Machine-learning estimates, not calculations

formula & symmetry & case & theory & remark & result \\
\hline
bulk 2H-tungsten diselenide & - & Ta interstitial migration, neutral & ML-predicted r2SCAN & - & migration barrier 1.64 eV \\
periclase (magnesium oxide) & - & Ge–vacancy complex (Ge_Mg–V_O) & ML-HSE06 & - & binding energy (positive if they attract) (Ge_Mg(-2) + v_O(0) → Ge_Mg–v_O(-2)) 2.05 eV \\
HZO & No. 7 & Na–Y complex (Na_Hf–Y_Hf), atomically ordered alloy & estimated HSE06 & - & binding energy (positive if they attract) (Fermi level at the conduction band's bottom) -0.43 eV \\
diamond-cubic germanium & - & Ge-vacancy-assisted migration of Ge-site Te, -1 charge state & ML-predicted r2SCAN & - & migration barrier 1.13 eV \\
BN & F-43m & Be on B's site next to Na on B's site & estimated HSE06 & - & binding energy (positive if they attract) (Be_B(-1) + Na_B(0) → Be_B–Na_B(-1)) 0.49 eV \\
fluorite calcium fluoride & - & B–Mg complex (B_Ca–Mg_Ca) & estimated HSE06 & - & binding energy (positive if they attract) (between neutral defects) 0.48 eV \\
bixbyite indium oxide & - & Sc–O complex (Sc_In–O_i) & ML-HSE06 & - & binding energy (positive if they attract) (Sc_In(0) + O_i(0) → Sc_In–O_i(0)) 0.56 eV \\
sapphire (alumina) & - & C–Sn complex (C_O–Sn_Al) & ML-predicted HSE06 & shallow levels aren't counted & transition level above valence band (+4/+3) 1.33 eV \\
anatase titanium dioxide & No. 141 & C–Cl complex (C_Ti–Cl_i) & surrogate HSE06 & - & binding energy (positive if they attract) (C_Ti(0) + Cl_i(+1) → C_Ti–Cl_i(+1)) 1.02 eV \\
3C-silicon carbide & - & S–Cr complex (S_Si–Cr_i) & surrogate HSE06 & - & binding energy (positive if they attract) (between neutral defects) 1.59 eV \\
monoclinic ZrO2 & P21/c & Nb on Zr's site next to Zn on Zr's site & surrogate HSE06 & - & binding energy (positive if they attract) (Fermi level at mid-gap) 0.63 eV \\
2H-molybdenum disulfide & No. 194 & Ti–Zn complex (Ti_Mo–Zn_Mo) & surrogate HSE06 & - & binding energy (positive if they attract) (Ti_Mo(-1) + Zn_Mo(-1) → Ti_Mo–Zn_Mo(-2)) 0.23 eV \\
wurtzite AlN & P63mc & Ni on Al's site next to interstitial Cr & surrogate HSE06 & - & binding energy (positive if they attract) (Ni_Al(-2) + Cr_i(0) → Ni_Al–Cr_i(-2)) 1.27 eV \\
tetragonal rutile tin dioxide & - & Si–Zr complex (Si_Sn–Zr_Sn) & estimated HSE06 & shallow levels aren't counted & transition level above valence band (+2/+1) 0.03 eV \\
alpha-tin monoxide & No. 129 & La–Na complex (La_Sn–Na_Sn) & estimated HSE06 & - & binding energy (positive if they attract) (La_Sn(-1) + Na_Sn(-1) → La_Sn–Na_Sn(-2)) -0.11 eV \\
monoclinic hafnium oxide & - & O-vacancy-assisted migration of O-site C, +2 charge state & surrogate r2SCAN & - & migration barrier 2.38 eV \\